ML estimates

When Au2 Ba3 Ce6 Co5 S19 in P1 is calculated with ML-r²SCAN, the elastic constant (C33) is 92 GPa. We ran ML-r²SCAN on Al3 Mg2 Ru1 Sr1 Zr2 in P4/m and found that its mean sound speed is 3.48 km/s. We ran ML-r2SCAN+rVV10 on CuPd (110) on CaZrO3 (001) (orthorhombic perovskite type) and found that its spacing is 1.93 Å. When V2Ni4Si5 in Ibam is calculated with ML-r²SCAN, the magnetisation is 0.007 T. We ran ML-r²SCAN on Ba1 F1 Pd2 V12 in C2/m and found that its reflectance (633 nm) is 60.7 %. We ran ML-r²SCAN on Ga4 Y2 Zr1 in I4/mmm and found that its highest plasma frequency is 4.11 eV. When GaTi5La8 in P4/mbm is calculated with ML-r²SCAN, the rms Fermi velocity is 1.86 ×10⁵ m/s. When GaGeCl in Cmcm is calculated with ML-r2SCAN+rVV10 shifted to the HSE06 gap, the direct absorption at 589 nm is 8.9 per μm.